Estimated by a model fitted to DFT

β-Ga2O3 (space group C2/m, No. 12), complex formed by a Re atom occupying a Ga lattice site and an Y atom occupying a Ga lattice site; ML-predicted HSE06; binding energy for neutral defects (> 0 is attractive): 0.13 eV
θ-Al2O3, Sn interstitial migration, charge state +2; surrogate HSE06; migration barrier: 1.22 eV